# ML estimates for possibly hypothetical materials

crystal, symmetry, case, functional, remark, result
a-Si0.61Mg0.18B0.12Al0.09O1.025N0.46, -, -, ML-r²SCAN+rVV10, a learned potential made the glass, Young's modulus of elasticity 118 GPa
Pt, Fm-3m, dilute Al solute, ML-r2SCAN meta-GGA, -, solution energy relative to the elemental solute -2.96 eV
ZnCoAl2, "P31m, #157", (10-12)-oriented surface, ML-r2SCAN meta-GGA, -, E_surf 1.51 J m⁻²
GeFe2S2 in bilayer form, -, -, ML-r²SCAN+rVV10, this method failed a lab check, separation energy per unit area 0.397 J m⁻²